## LiF
ML-DFT (r2SCAN) results
compression modulus: 77 GPa

## TiC contact to CdS(0001)
ML-r2SCAN with HSE06 band edges results
remark: this method failed a lab check
Schottky barrier to the conduction band: 0.07 eV

## crystalline Al–ZrO2 interface, with 4.5 O/nm² at the interface
ML-DFT (r2SCAN) results
remark: a learned potential made the glass; this method failed a lab check
effective gate work function φm,eff: 3.53 eV

## Cs8Zn9Sn3Te8As16 (P213)
ML-hybrid DFT (HSE06) results
estimated electronic band gap: 1.55 eV

## largely disordered Zn–Al2O3 interface
ML-DFT (r2SCAN) results
remark: a learned potential made the glass
unrelaxed interfacial separation energy per unit area: 0.77 J m⁻²

## Ba8Al10Zn18Ir3Pd (#115)
ML-DFT (r2SCAN) results
intraband plasma frequency: 2.94 eV

## Bi(0001) on Zr-terminated SrZrO3(101) (orthorhombic perovskite structure)
ML-r2SCAN+rVV10 with HSE06 band edges results
Schottky barrier to the conduction band: 2.61 eV

## Ca2Cu4Si3P (P4mm), neutral Ca vacancy, Ca-rich
ML-DFT (r2SCAN) results
formation enthalpy: 3.69 eV